Surrogate-model predictions

K$_3$Bi(0001) [P6$_3$/mmc] with a Co(10$\bar{1}$1) [P6$_3$/mmc] overlayer; surrogate r2SCAN+rVV10 (remark: this method failed a lab check: work of separation); work of separation: 0.95 J/m²
Im-3m Mo(100) on Pnma NiSi(011); surrogate r2SCAN+rVV10; work of separation: 4.39 J/m²
Pt(111) in contact with TiO$_2$(110) (brookite structure); surrogate r2SCAN+rVV10 (remark: this method failed a lab check: a work of adhesion's change between two substrates); work of separation: 0.86 J/m²
P63/mmc Pm(0001) on P6/mmm LaZn5(10-10); surrogate r2SCAN+rVV10; work of separation: 2.59 J/m²
Pt(110) [Fm$\bar{3}$m] with a TaNi$_2$(001) [I4/mmm] overlayer; surrogate r2SCAN+rVV10; work of separation: 4.99 J/m²
NiGe(001) [Pnma] with a ScNi$_2$(100) [Fd$\bar{3}$m] overlayer; surrogate r2SCAN+rVV10; work of separation: 3.38 J/m²
K$_3$Sb(0001) [P6$_3$/mmc] with a Be(0001) [P6$_3$/mmc] overlayer; surrogate r2SCAN+rVV10 (remark: this method failed a lab check: work of separation); work of separation: 0.75 J/m²
MnS(100) [Fm$\bar{3}$m] with a Ta$_5$B$_6$(010) [Cmmm] overlayer; surrogate r2SCAN+rVV10 (remark: this method failed a lab check: work of separation); work of separation: 1.66 J/m²
ZrRu(100) [Pm$\bar{3}$m] with a VN(100) [Fm$\bar{3}$m] overlayer; surrogate r2SCAN+rVV10; work of separation: 3.43 J/m²
Fm-3m TbN(100) on Immm Rb2PtS2(011); surrogate r2SCAN+rVV10; work of separation: 0.49 J/m²
ZnGeN$_2$(100) [Pna2$_1$] with a CaCrO$_4$(110) [I4$_1$/amd] overlayer; surrogate r2SCAN+rVV10; work of separation: 0.92 J/m²
AlAs(110) [F$\bar{4}$3m] with a LaGaO$_3$(001) [Pnma] overlayer; surrogate r2SCAN+rVV10; work of separation: 1.99 J/m²